Q: What does ML-r²SCAN give for Ir with O in solid solution (400 K)?
A: The grain boundary segregation free energy is -1.4 eV.

Task: estimate the ML-r²SCAN result for Ru with O in solid solution (650 K).
Answer: grain boundary segregation free energy -1.5 eV

Q: What does ML-r²SCAN give for Cu with Sb in solid solution (850 K)?
A: The grain boundary segregation free energy is -0.7 eV.

Task: estimate the ML-r²SCAN result for Ag with Ba in solid solution (600 K).
Answer: grain boundary segregation free energy -1.4 eV

Task: estimate the ML-r²SCAN result for Ag with O in solid solution (600 K).
Answer: grain boundary segregation free energy -0.4 eV

Task: estimate the ML-r²SCAN result for Co with Be in solid solution (550 K).
Answer: grain boundary segregation free energy -0.3 eV

Task: estimate the ML-r²SCAN result for Mo with Zr in solid solution (750 K).
Answer: grain boundary segregation free energy -0.6 eV

Task: estimate the ML-r²SCAN result for P in Cu at 750 K.
Answer: grain boundary segregation free energy -0.8 eV

Task: estimate the ML-r²SCAN result for Cu with Ca in solid solution (450 K).
Answer: grain boundary segregation free energy -1.4 eV

Task: estimate the ML-r²SCAN result for Al with Au in solid solution (800 K).
Answer: grain boundary segregation free energy -0.4 eV

Task: estimate the ML-r²SCAN result for W with Cd in solid solution (800 K).
Answer: grain boundary segregation free energy -1.4 eV

Q: What does ML-r²SCAN give for Ag with Fe in solid solution (600 K)?
A: The grain boundary segregation free energy is -0.1 eV.

Q: What does ML-r²SCAN give for Al with O in solid solution (400 K)?
A: The grain boundary segregation free energy is -0.4 eV.

Task: estimate the ML-r²SCAN result for Bi in Co at 700 K.
Answer: grain boundary segregation free energy -1.1 eV

Q: What does ML-r²SCAN give for Ru in hcp Co at 600 K?
A: The grain boundary segregation free energy is -0.2 eV.

Task: estimate the ML-r²SCAN result for Ru with Li in solid solution (450 K).
Answer: grain boundary segregation free energy -0.5 eV